Machine-learning estimates, not calculations

Ba$_{2}$BiSbO$_{6}$(10-11) [R-3]/Ge$_{2}$ON$_{2}$(100) [Cmc2$_{1}$] interface | surrogate r2SCAN+rVV10 | work of separation: 1.17 J/m²
CuAl(10-1) [C2/m]/Yb(110) [Fm-3m] interface | surrogate r2SCAN+rVV10 | work of separation: 2.29 J/m²
P-3m1 TiSe2(0001) on C2/m In2Si2O7(110) | surrogate r2SCAN+rVV10 (remark: this method failed a lab check: work of separation) | work of separation: 0.32 J/m²
RuAl(100) [Pm-3m]/TiO(201) [C2/m] interface | surrogate r2SCAN+rVV10 | work of separation: 4.86 J/m²
CuAl$_{2}$(101) [I4/mcm]/YSi$_{2}$(001) [I4$_{1}$/amd] interface | surrogate r2SCAN+rVV10 | work of separation: 2.36 J/m²
P42/mnm IrO2(110) on Pnma MgB4(101) | surrogate r2SCAN+rVV10 (remark: this method failed a lab check: work of separation) | work of separation: 3.37 J/m²
PdAs$_{2}$(110) [Pa-3]/UO$_{3}$(110) [Pm-3m] interface | surrogate r2SCAN+rVV10 (remark: this method failed a lab check: work of separation) | work of separation: 1 J/m²
Fmmm Cs2P3(111) on Fm-3m Li2S(111) | surrogate r2SCAN+rVV10 | work of separation: 0.27 J/m²
YbPd(111) [Pm-3m]/InGaN$_{2}$(010) [Pmc2$_{1}$] [wurtzite (10-10)] interface | surrogate r2SCAN+rVV10 (remark: this method failed a lab check: work of separation) | work of separation: 2.38 J/m²
Fm-3m Ag(100) on R3m InGaZnO4(11-20) | surrogate r2SCAN+rVV10 (remark: this method failed a lab check: work of separation) | work of separation: 1.19 J/m²
Ta$_{2}$Ni(110) [I4/mcm]/PaN(100) [Fm-3m] interface | surrogate r2SCAN+rVV10 | work of separation: 3.46 J/m²
CeO$_{2}$(110) [Fm-3m]/ThO$_{2}$(110) [Fm-3m] interface | surrogate r2SCAN+rVV10 | work of separation: 2.7 J/m²
V$_{2}$GaC(0001) [P6$_{3}$/mmc]/CaZn$_{2}$As$_{2}$(0001) [P-3m1] interface | surrogate r2SCAN+rVV10 (remark: this method failed a lab check: work of separation) | work of separation: 2.56 J/m²
Pmmn TaNi3(100) on P4/mmm TaRu(101) | surrogate r2SCAN+rVV10 | work of separation: 5.1 J/m²
Cs$_{2}$SnCl$_{6}$(110) [Fm-3m]/Sr$_{2}$SnS$_{4}$(010) [Ama2] interface | surrogate r2SCAN+rVV10 | work of separation: 0.26 J/m²
Mg-terminated KMgF$_{3}$(001)–Cu$_{3}$Au(111) interface | surrogate r2SCAN+rVV10 (remark: this method failed a lab check: a work of adhesion's change between two substrates) | work of separation: 0.51 J/m²